Values estimated by a neural network for known or invented materials (not simulated directly).

With ML-r2SCAN+rVV10, we obtain for the Te(10-10)/ScN(100) interface (remark: this method failed a lab check) a work of separation of 0.50 J/m².